About these data: all values are estimated by a machine-learned model of the named method and are neither calculated nor measured. Some random noise has been added.

In this work, the separation energy per unit area (after relaxation, impurity kept on the side that minimizes the energy) for a film of Ni(001) on zinc blende-type SiC(110) with fluorine at 0.39 monolayer coverage at the interface (remark: not checked against measurements) at the estimated r²SCAN level is 1.6 J/m².
Applied to ε-TaN-type TaN(11-20) covered first with carbon impurities at 4.8e14 cm⁻² and then with Ru(0001) (remark: this method has passed no lab check, and failed one on pairs that react), estimated r2SCAN+rVV10 gives the work of separation as 2.11 J/m².
In this work, the interfacial work of separation (both surfaces relaxed, impurity retained by the one that binds it more strongly) for the Ru(0001)/baddeleyite-type HfO2(-111) junction incorporating an amount of sulfur equivalent to 0.71 ML (remark: not checked against measurements) at the estimated r²SCAN level is 0.1 J/m².
When the Au(111)/Ni2Si(210) interface with fluorine impurities at 5.6e14 cm⁻² (remark: not checked against measurements) is treated with estimated r²SCAN, the impurity-modified work of separation is about 0.4 J/m².
With exchange and correlation described by estimated r²SCAN, the relaxed separation work (lower of the values for leaving the impurity on the film or on the substrate) for the Ag(111)/rutile-type GeO2(101) interface after the addition of an amount of sulfur equivalent to 0.33 ML (remark: not checked against measurements) is 0.3 J/m².
For a system consisting of La(111) on Hf-terminated HfB2(0001) with nitrogen impurities at 9.2e14 cm⁻² where the two meet (remark: this method has passed no lab check, and failed one on pairs that react), the estimated r2SCAN+rVV10 work of separation (relaxed, with the impurity staying on whichever surface gives the lower energy) is 3.7 J/m².
